Take the ML-estimated refractive index of GdRbCl4 to be 1.66.